Calculated results with some random noise added

## zinc-blende GaAs (F-43m), nearest-neighbor pair of Si at a Ga site and Cu on the Ga site
approximate HSE06 results
binding energy for all-neutral constituents: 2.03 eV

## monoclinic ZrO2 (P21/c), single F atom replacing O and Nb substituting for Zr side by side
approximate HSE06 results
binding energy for all-neutral constituents: 0.96 eV